Calculated results with some random noise added

m-HfO2, N_i defect | approximate DFT-HSE06 (remark: N_i(-3) can rearrange into a lower defect; the host may rearrange around N_i(-3); N_i can rearrange into a lower defect) | E_CBM - E(3-/-) 2.11 eV
cubic CdTe, As_Te–As_Te pair | approximate DFT-HSE06 (remark: a lower state of As_Te–As_Te(-1) may be missing) | E_CBM - E(2-/-) 0.39 eV
hexagonal BN, V_N–C_N pair | approximate DFT-HSE06 (remark: C_N–v_N(0) has rearranged away from the named sites; C_N–v_N(-1) has rearranged away from the named sites) | E_CBM - E(-/0) 1.26 eV
m-ZrO2, Y_Zr–Ge_Zr pair | approximate DFT-HSE06 | E_CBM - E(-/0) 4.43 eV
alpha-quartz SiO2 (space group P3221), B on Si's site next to B on Si's site | approximate DFT-HSE06 (remark: the host may rearrange around B_Si–B_Si(0)) | E_CBM - E(-/0) 4.46 eV
rutile SnO2, N_O–N_O pair | approximate DFT-HSE06 | E_CBM - E(-/0) 0.28 eV
molybdenite (MoS2) (space group P6_3/mmc, hexagonal), Cl_S defect | approximate DFT-HSE06 | donor ionization energy (0/+) 0.46 eV
wurtzite AlN (space group P63mc), Ca on Al's site next to interstitial H | approximate DFT-HSE06 | donor ionization energy (0/+) 5.11 eV